# Estimates from a network trained on simulations for possibly hypothetical materials (not calculations)

We ran ML-r2SCAN on a neutral N vacancy in ScZrN2 (P63/mmc) and found that its total magnetic moment change ΔM upon vacancy formation is 0.00 μ_B. When Rb3Y3PaSe8 (R-3m) is calculated with ML-r2SCAN+rVV10, the electron density-of-states effective mass is 1.0 m_0. When Mg4Sn5Bi4Sb4 (R-3, No. 148) is calculated with ML-r2SCAN+rVV10, the elastic anisotropy index Aᵁ is 1.1. We ran ML-r2SCAN on CaWGa2Al (I-4m2) and found that its imaginary dielectric function ε_2 (interband only) at 1 eV is 22. When LaBeAl2 (Cmcm, No. 63) is calculated with ML-r2SCAN, the elastic tensor component C12 is 32 GPa. When P-43m Al3VS4(110) with a P63/mmc Ti(0001) overlayer is calculated with ML-r2SCAN+rVV10 with HSE06 band edges (remark: this method failed a lab check), the E_F − E_v at the interface is 1.4 eV. When indium substituting for cadmium in Cs5KCd2O4(NO3)2 (P-1, No. 2) is calculated with ML-HSE06 (remark: further charges may be stable), the (0/+) donor level below the conduction band is 0.7 eV. When Pt2Bi (Cmcm, No. 63) is calculated with ML-r2SCAN, the cohesive energy is 4.7 eV atom⁻¹. When amorphous Si0.51B0.27Ba0.22O1.645 is calculated with ML-r2SCAN with HSE06's shift (remark: a learned potential made the glass; this method failed a lab check), the refractive index at 633 nm is 1.57. We ran ML-r2SCAN on V2CoNi9 (P4/mmm, No. 123) and found that its elastic modulus (E) is 279 GPa. We ran ML-r2SCAN on NiRu5Zr6 (Immm, No. 71) and found that its longitudinal acoustic velocity is 5.6 km s⁻¹. We ran ML-r2SCAN on La2CuAl (P4/mmm, No. 123) and found that its imaginary dielectric function ε_2 (interband only) at 2 eV is 22. We ran ML-r2SCAN on CaY2ErAsPt (C2, No. 5) and found that its elastic tensor component C11 is 104 GPa. We ran ML-r2SCAN0 on Y4Ga2O9 (P21/c, No. 14) and found that its volume is 14 A^3/atom. When Zr4V3Mn5 (Amm2, No. 38) is calculated with ML-r2SCAN, the elastic tensor component C66 is 58 GPa. When C11H14N4 (P-1) is calculated with ML-r2SCAN+rVV10 shifted to the HSE06 gap, the predicted E_onset − E_g is 0.06 eV.